Output of a DFT surrogate for possibly hypothetical materials.

an ML model of the study of adsorption in HSE06+D4 (starting from r2SCAN's structures) gives the (011) surface of Ba2CuInS4 (C222) a CO adsorption energy (HSE06+D4) of -0.7 eV.

ML-r2SCAN with HSE06 band edges gives Cd vacancy in Li2MgCdAs2 (P-4m2) (in the growth that favours it most) (remark: further charges may be stable) an energy of defect formation with the Fermi level at the gap centre of 1.0 eV.

ML-HSE06 predicts that monoclinic barium hafnium nitride BaHf₄N₆ (P2₁/m) has a predicted E_gap of 2.0 eV.

ML-r2SCAN gives orthorhombic hafnium potassium carbide HfK₂C(041) (Cmmm) a workfunction of 2.4 eV.

an ML model of the study of adsorption in HSE06+D4 (starting from r2SCAN's structures) predicts that tetragonal intermetallic NbV₅Ir₂(100) (P4̄m2) has a CO adsorption energy (HSE06+D4) of -2.9 eV.

ML-HSE06 predicts that Sc4Ti3O12 (P1) has an optical dielectric constant of 4.8.

ML-r2SCAN+U predicts that monoclinic CsTiP₂O₇ (P2₁/c) has an electron effective mass m* of 12 m0.

ML-r2SCAN+rVV10 with HSE06 band edges gives a film of BiOCl (001) on NaLuS₂ (101̄4) an Ev(film) - Ev(substrate) of -2.6 eV.